About these data: all values are estimated by a machine-learned model of the named method and are neither calculated nor measured. Some random noise has been added.

The ML-estimated DFT-HSE06 number for the binding energy of the complex (neutral pair from neutral constituents, energy released on pairing) of interstitial Na next to interstitial Pt in diamond-cubic Ge (Fd-3m) is about 1.0 eV.
ML-estimated DFT-HSE06 | the In3SeV complex in α-Ge | full dissociation energy (cost of separating the cluster into a vacancy and individual dopants, all neutral) | 5.21 eV
The short answer is that the ML-estimated DFT-HSE06 interstitial trapping energy (energy before capture minus energy after, neutral charge states throughout) for the silver interstitial trapped by the ZnV complex in Si-I is 4.0 eV.
The entry for the Mo interstitial neighboring a substitutional N atom in diamond cubic silicon (Fd3̄m, cubic) records the ML-estimated DFT-HSE06 pairing energy (neutral pair from neutral constituents, positive means attraction) as about 1.7 eV.
Result for interstitial tantalum held at a cluster of one As substituted next to a vacancy in silicon (Si), ML-estimated DFT-HSE06 level, attachment energy (one extra neutral interstitial joining a neutral cluster, positive if bound): 3.22 eV.
The predicted interstitial binding energy (relative to the existing neutral cluster and a distant neutral interstitial, positive if bound) for a vacant site bordered by two N in substitutional positions in elemental silicon after capturing one palladium atom in an interstitial position, using ML-estimated DFT-HSE06, is 2.8 eV.
For one vanadium atom in an interstitial position attached to a cluster of two Ga substituted next to a vacancy in diamond-cubic Ge (Fd-3m), the incremental binding energy (separate cluster and interstitial minus the combined complex, all neutral) expected from ML-estimated DFT-HSE06 is 2.7 eV.
In the case of elemental silicon-I containing a single manganese interstitial attached to a complex of one vacancy and four Sb on adjoining lattice sites (remark: all defects neutral), the stepwise interstitial binding energy from ML-estimated DFT-HSE06 is 1.4 eV.
Note on As on Ge's site next to interstitial H in diamond-cubic Ge (Fd-3m): binding energy Eb (neutral defects, positive means attraction) with ML-estimated DFT-HSE06 is about 0.6 eV.
Q: What is the ML-estimated DFT-HSE06 binding energy E<sub>b</sub> for neutral pair from neutral constituents (positive means attraction) for the Al-N pair (Al<sub>i</sub>–N<sub>Si</sub>) in Si? A: 3.1 eV.
The table lists the ML-estimated DFT-HSE06 incremental interstitial binding energy for interstitial copper attached to a single Te2V defect in elemental silicon-I (remark: all defects neutral) as 2.8 eV.
ML-estimated DFT-HSE06 predicts the binding energy (positive if they attract) (between neutral defects) for the Te(Ge)-H(i) associate in diamond-cubic Ge to be 0.8 eV.
